Approximate values: calculated results with some random noise added.

Density functional theory with approximate HSE puts the pair binding energy for Cl(O)′ + Ge(Al)′ ⇌ (Cl(O)-Ge(Al))′′ (energy cost of separating the pair) for a substitutional chlorine impurity at the oxygen site neighboring a substitutional germanium impurity at the aluminum site in α-alumina (remark: the host may rearrange around Cl_O(-1)) at about 2.11 eV.
For reference, the approximate HSE pair binding energy for EF = Ev + Eg/2 (energy cost of separating the pair) for N on O's site next to Y on Zr's site in monoclinic ZrO2 (P21/c) is -0.40 eV.
Entry for a substitutional gallium impurity at the zirconium site neighboring a substitutional titanium impurity at the zirconium site in monoclinic zirconia (P2₁/c, No. 14): approximate HSE pair binding energy for Ga(Zr)′ + Ti(Zr)′ ⇌ (Ga(Zr)-Ti(Zr))′′ (energy cost of separating the pair) = -0.04 eV.
The approximate HSE value of the pair binding energy for La(Al)× + V(O)× ⇌ (La(Al)-V(O))× (energy cost of separating the pair) for a substitutional lanthanum impurity at the aluminum site neighboring a missing oxygen atom in corundum (alumina) is 1.0 eV.
Question: For a substitutional boron impurity at the silicon site neighboring a substitutional carbon impurity at the oxygen site in alpha-quartz silica (P3₂21, No. 154), what is the pair binding energy for B(Si)′ + C(O)′ ⇌ (B(Si)-C(O))′′ (energy cost of separating the pair) in approximate PBE0? Answer: about -1.0 eV.
In this work, the pair binding energy for Ag(Zn)′ + V(Zn)′ ⇌ (Ag(Zn)-V(Zn))′′ (energy cost of separating the pair) for a substitutional silver impurity at the zinc site neighboring a missing zinc atom in zinc-blende ZnS (F4̄3m, No. 216) (remark: Ag_Zn–v_Zn can rearrange into a lower defect) at the approximate r²SCAN level is about 0.09 eV.
This section concerns a substitutional cadmium impurity at the indium site neighboring a hydrogen interstitial defect in cubic indium phosphide (F4̄3m, No. 216), whose pair binding energy for EF = Ev + Eg/2 (energy cost of separating the pair) in approximate HSE is about 1.0 eV.
The pair binding energy for Cu(Zn)• + S(O)•• + h⁺ ⇌ (Cu(Zn)-S(O))•••• (energy cost of separating the pair) for a substitutional copper impurity at the zinc site neighboring a substitutional sulfur impurity at the oxygen site in wurtzite zinc oxide (remark: Cu_Zn–S_O(+4) may not be converged; Cu_Zn–S_O can rearrange into a lower defect; the host may rearrange around S_O(+2)), according to approximate HSE, is 0.9 eV.
The approximate HSE result for the pair binding energy for C(O)× + Sr(Hf)′′ ⇌ (C(O)-Sr(Hf))′′ (energy cost of separating the pair) of a substitutional carbon impurity at the oxygen site neighboring a substitutional strontium impurity at the hafnium site in baddeleyite-type hafnium oxide is 0.55 eV.
Approximate PBE0 predicts the pair binding energy for Cl(O)• + Ge(Al)• ⇌ (Cl(O)-Ge(Al))•• (energy cost of separating the pair) for a substitutional chlorine impurity at the oxygen site neighboring a substitutional germanium impurity at the aluminum site in alpha-alumina to be about -0.5 eV.
The value we adopt for the approximate HSE pair binding energy for p-type limit, EF = Ev (energy cost of separating the pair) of Al on Ge's site next to interstitial F in diamond-cubic Ge (Fd-3m) is 1.4 eV.
